ML estimates for possibly hypothetical materials (not calculations)

| Formula | Functional | Work per unit area to rigidly separate the interface [J m⁻²] |
|---|---|---|
| TiC(100)–ML Bi2Te3 interface | ML-r2SCAN+rVV10 | 0.43 |
| monolayer MoSSe (Se side down) on Au(110) | ML-r2SCAN+rVV10 | 0.79 |
| Re(10-10)–ML PdS2 interface | ML-r2SCAN+rVV10 | 5.27 |
| monolayer SnS2 on As(0001) | ML-r2SCAN+rVV10 | 0.30 |
| Ag(111)–ML MoTe2 interface | ML-r2SCAN+rVV10 | 0.78 |
| monolayer GeSe on Sn(100) | ML-r2SCAN+rVV10 | 0.52 |
| Ni(100)–ML MoSSe (Se side down) interface | ML-r2SCAN+rVV10 | 1.45 |
| TiS2–ML MoS2 interface | ML-r2SCAN+rVV10 | 0.28 |
| PdTe2–ML HfS2 interface | ML-r2SCAN+rVV10 | 0.24 |
| Ag(111)–ML GaSe interface | ML-r2SCAN+rVV10 | 0.50 |
| Cu(110)–ML WSe2 interface | ML-r2SCAN+rVV10 | 0.89 |
| Re(0001)–ML PtTe2 interface | ML-r2SCAN+rVV10 | 1.73 |